Surrogate-model predictions for possibly hypothetical materials:

ML-r2SCAN with hybrid band edges gives amorphous Ga0.8Ba0.2O1.4 on GaN (remark: a learned potential made the glass; this method failed a lab check) an electron barrier of 0.78 eV.
ML-r2SCAN with hybrid band edges predicts that a-B$_{0.6}$Ta$_{0.4}$O$_{1.9}$ on single-layer WSe$_2$ (remark: a learned potential made the glass; this method failed a lab check) has an electron barrier of 0.61 eV.
ML-r2SCAN with hybrid band edges predicts that a-SrO on Si (remark: a learned potential made the glass; this method failed a lab check) has an electron barrier of 0.71 eV.
ML-r2SCAN with hybrid band edges predicts that a-Al$_2$Mg$_2$O$_5$ on Ge$_7$Sn (remark: a learned potential made the glass; this method failed a lab check) has an electron barrier of 3.03 eV.